(103)-oriented Ag$_2$BaS$_2$ surface in I4$_1$/amd, from the bulk band edges | ML-HSE06 | ionisation energy 5.42 eV
(001)-oriented Nb$_2$CuF$_{12}$ surface in C2, from the bulk band edges | ML-r2SCAN+rVV10 | ionisation energy 9.20 eV
(100)-oriented C$_{12}$H$_9$Cl$_3$INO surface in P-1, from the bulk band edges | ML-r2SCAN | ionisation energy 5.66 eV
(-111)-oriented Zr$_3$Y$_4$O$_{12}$ surface in P-1, from the bulk band edges | ML-r2SCAN | ionisation energy 6.56 eV
(10-10)-oriented Mg$_6$CdHfB$_6$O$_{18}$ surface in R-3, from the bulk band edges | ML-r2SCAN | ionisation energy 7.51 eV
BaSr2O3 in P-3m1, (10-10) surface, from the bulk band edges | ML-HSE06 | ionisation energy 4.60 eV
(041)-oriented Al$_4$As$_2$O$_9$ surface in Pbam, from the bulk band edges | ML-r2SCAN | ionisation energy 7.00 eV
(20-1)-oriented Sr$_4$Si$_2$SnTe$_3$S$_6$ surface in C2/c, from the bulk band edges | ML-HSE06 | ionisation energy 5.13 eV